These calculated values have been blurred a little, so none is exact

* monoclinic HfO2, single Mg atom replacing Hf and a single Nb atom replacing Hf side by side: approximate HSE06 binding energy of the complex formed via Mg_Hf(-2) + Nb_Hf(0) → Mg_Hf–Nb_Hf(-2) -0.3 eV
* alpha-Al2O3 (R-3c), N on O's site: approximate HSE06 transition level for +2/+1 relative to the VBM 1.57 eV
* 4H-SiC (P63mc), B on Si's site next to a vacancy of C: approximate HSE06 binding energy (positive if they attract) (B_Si(-1) + v_C(0) → B_Si–v_C(-1)) 0.73 eV
* bulk 2H-MoS2, C on S's site: approximate HSE06 transition level above valence band (-1/-2) 1.91 eV